# A fitted model's guesses for real and hypothetical materials

| Crystal | Functional | Interfacial energy [J/m2] |
|---|---|---|
| NbZn3/GaAs(001) interface | ML-DFT-r2SCAN | 0.9 |
| TaB/β-Ga2O3(001) interface | ML-DFT-r2SCAN | 1.5 |